Predictions of a model fitted to DFT.

We ran an ML model of the study of adsorption in HSE06 (starting from r2SCAN's structures) on the (0001) surface of barium fluoride Ba₅F in P3̄m1 and found that its adsorption energy of CO by HSE06 is -1.09 eV. We ran ML-r2SCAN on the intermetallic CaPd₂Rh₄ (110) surface in I4/mmm and found that its adsorption energy of H by r2SCAN is -0.86 eV.